InAs/InAs0.25P0.4375Sb0.3125 interface on a (110) GaSb substrate | ML-HSE06 + SOC (remark: this method failed a lab check) | conduction band offset of InAs0.25P0.4375Sb0.3125 with respect to InAs 0.3 eV
AlP/Si1−xGex (x = 0.40625) interface on a (110) In0.2Ga0.8As substrate | ML-HSE06 + SOC (remark: this method failed a lab check) | conduction band offset of Si0.59375Ge0.40625 with respect to AlP 0.0 eV
InAs1−xSbx (x = 0.125)/InxAl1−xSb (x = 0.3125) interface on a (001) InP substrate | ML-HSE06 + SOC (remark: this method failed a lab check) | conduction band offset of In0.3125Al0.6875Sb with respect to InAs0.875Sb0.125 1.0 eV
Al0.125Ga0.875Sb/In0.375Ga0.625As0.5Sb0.5 on InP(001) | ML-HSE06 + SOC (remark: this method failed a lab check) | conduction band offset of In0.375Ga0.625As0.5Sb0.5 with respect to Al0.125Ga0.875Sb -0.6 eV
InAs1−xPx (x = 0.6875)/In0.25Al0.25Ga0.5Sb interface on a (001) In0.5Al0.5As substrate | ML-HSE06 + SOC (remark: this method failed a lab check) | conduction band offset of In0.25Al0.25Ga0.5Sb with respect to InAs0.3125P0.6875 0.7 eV
GaAs1−xSbx (x = 0.125)/In0.1875Al0.625Ga0.1875As interface on a (001) Si substrate | ML-HSE06 + SOC (remark: this method failed a lab check) | conduction band offset of In0.1875Al0.625Ga0.1875As with respect to GaAs0.875Sb0.125 0.0 eV
AlxGa1−xAs (x = 0.5)/Si1−xSnx (x = 0.0625) interface on a (001) Ge substrate | ML-HSE06 + SOC (remark: this method failed a lab check) | conduction band offset of Si0.9375Sn0.0625 with respect to Al0.5Ga0.5As -0.8 eV
In0.1875Al0.0625Ga0.75Sb/Al0.375Ga0.625Sb on GaSb(001) | ML-HSE06 + SOC (remark: this method failed a lab check) | conduction band offset of Al0.375Ga0.625Sb with respect to In0.1875Al0.0625Ga0.75Sb 0.3 eV
In0.75Al0.25P0.9375Sb0.0625/AlAs0.3125P0.1875Sb0.5 interface on a (110) In0.49Ga0.51As substrate | ML-HSE06 + SOC (remark: this method failed a lab check) | conduction band offset of AlAs0.3125P0.1875Sb0.5 with respect to In0.75Al0.25P0.9375Sb0.0625 0.3 eV
In0.3125Ga0.6875As0.125Sb0.875/MgSe0.9375Te0.0625 on In0.1875Al0.8125P(110) | ML-HSE06 + SOC (remark: this method failed a lab check) | conduction band offset of MgSe0.9375Te0.0625 with respect to In0.3125Ga0.6875As0.125Sb0.875 0.4 eV
In0.125Al0.6875Ga0.1875N/AlxGa1−xN (x = 0.0625) interface on a (0001) GaN substrate | ML-HSE06 + SOC (remark: this method failed a lab check) | conduction band offset of Al0.0625Ga0.9375N with respect to In0.125Al0.6875Ga0.1875N -0.3 eV
InxAl1−xSb (x = 0.125)/ZnTe interface on a (001) InP substrate | ML-HSE06 + SOC (remark: this method failed a lab check) | conduction band offset of ZnTe with respect to In0.125Al0.875Sb 0.4 eV
InxAl1−xN (x = 0.25)/AlxGa1−xN (x = 0.75) interface on a (0001) GaN substrate | ML-HSE06 + SOC (remark: this method failed a lab check) | conduction band offset of Al0.75Ga0.25N with respect to In0.25Al0.75N 0.9 eV
GaSb/AlAs1−xSbx (x = 0.3125) interface on a (001) GaSb substrate | ML-HSE06 + SOC (remark: this method failed a lab check) | conduction band offset of AlAs0.6875Sb0.3125 with respect to GaSb 0.0 eV
Ge/AlxGa1−xAs (x = 0.625) interface on a (110) AlAs substrate | ML-HSE06 + SOC (remark: this method failed a lab check) | conduction band offset of Al0.625Ga0.375As with respect to Ge 0.3 eV
InAs/CdS1−xSex (x = 0.25) interface on a (001) GaAs substrate | ML-HSE06 + SOC (remark: this method failed a lab check) | conduction band offset of CdS0.75Se0.25 with respect to InAs 0.1 eV
CdS1−xTex (x = 0.25)/AlP interface on a (001) InAs substrate | ML-HSE06 + SOC (remark: this method failed a lab check) | conduction band offset of AlP with respect to CdS0.75Te0.25 0.2 eV
In0.4375Al0.5625As0.5Sb0.5/Al0.375Ga0.625As0.0625Sb0.9375 on InAs(001) | ML-HSE06 + SOC (remark: this method failed a lab check) | conduction band offset of Al0.375Ga0.625As0.0625Sb0.9375 with respect to In0.4375Al0.5625As0.5Sb0.5 0.3 eV
GaSb/Al0.8125Ga0.1875Sb on InAs0.0625P0.9375(001) | ML-HSE06 + SOC (remark: this method failed a lab check) | conduction band offset of Al0.8125Ga0.1875Sb with respect to GaSb -0.1 eV
InxAl1−xAs (x = 0.75)/In0.125Al0.75Ga0.125As0.6875Sb0.3125 interface on a (110) InP substrate | ML-HSE06 + SOC (remark: this method failed a lab check) | conduction band offset of In0.125Al0.75Ga0.125As0.6875Sb0.3125 with respect to In0.75Al0.25As 0.7 eV
InxAl1−xSb (x = 0.1875)/InAs1−xPx (x = 0.125) interface on a (110) GaSb substrate | ML-HSE06 + SOC (remark: this method failed a lab check) | conduction band offset of InAs0.875P0.125 with respect to In0.1875Al0.8125Sb -1.3 eV
In0.1875Ga0.8125As0.1875P0.8125/GaAs interface on a (001) ZnSe substrate | ML-HSE06 + SOC (remark: this method failed a lab check) | conduction band offset of GaAs with respect to In0.1875Ga0.8125As0.1875P0.8125 -0.2 eV
GaAs/Hg0.125Cd0.3125Mg0.5625Se interface on a (001) In0.125Al0.875As substrate | ML-HSE06 + SOC (remark: this method failed a lab check) | conduction band offset of Hg0.125Cd0.3125Mg0.5625Se with respect to GaAs -0.2 eV
Al0.5Ga0.5As0.8125Sb0.1875/AlAs interface on a (110) Ge substrate | ML-HSE06 + SOC (remark: this method failed a lab check) | conduction band offset of AlAs with respect to Al0.5Ga0.5As0.8125Sb0.1875 -0.2 eV